Hf24.2Ti4Si3.4Y2O66.3 glass / ML-r²SCAN with HSE06's shift (remark: a learned potential made the glass; this method failed a lab check) / predicted Tauc band gap: 4.40 eV
P21/m Bi2In4S9(101) on R-3m Sr3V2O8(0001) / ML-r²SCAN+rVV10 (remark: this method failed a lab check) / work of separation: 0.66 J/m2
(103) Cs4PoSe surface (space group P4/mmm) / ML-r²SCAN+rVV10 / ionization potential (IP): 2.84 eV
WRh3/AlGaAs2 (110) contact / ML-r²SCAN / energy per unit interface area: 0.67 J/m2
film of largely disordered CaZr on hafnium oxide, with 7 O/nm² at the interface / ML-r²SCAN (remark: a learned potential made the glass; this method failed a lab check) / effective metal work function: 3.31 eV
Hf3CN2 (space group Immm) / ML-r²SCAN, quasi-harmonic to first order / average linear CTE at 300 K (r2SCAN): 6.2 ppm/°C
non-crystalline La0.62Si0.3Y0.08O1.65 / ML-HSE06 (remark: a learned potential made the glass) / predicted band gap including tail states: 5.35 eV
Sr3B4O9 (space group C2/m) / ML-r²SCAN (remark: without LO-TO splitting) / maximum zone-center phonon frequency (no LO-TO splitting): 1479 cm⁻¹
(001) Na5SiAs3 surface (space group P21/c) / ML-r²SCAN / surface energy γ: 0.36 J/m2
Ni15VSi8O32 (space group Cm) / ML-r²SCAN+U / G-modulus: 94 GPa
Nb on InP(001) / ML-r²SCAN / energy per unit interface area: -0.73 J/m2
V4ZrP2 (space group P-62m), neutral V vacancy, V-rich / ML-r²SCAN / energy of formation: 1.79 eV
AlHf2O3 (space group P21/m) / ML-PBEsol / G-modulus: 84 GPa
La2NF (space group R-3m) / ML-r²SCAN / E_form: -2.25 eV atom⁻¹
zirconium silicon selenide (001) [P4/nmm] grown on MgTe2O5 (010) [Pbcn] / ML-r²SCAN+rVV10 (remark: this method failed a lab check) / work of separation: 0.30 J/m2
YSb on ZnO(10-10) / ML-r²SCAN with HSE06 band edges (remark: this method failed a lab check) / Schottky barrier to the conduction band: -0.18 eV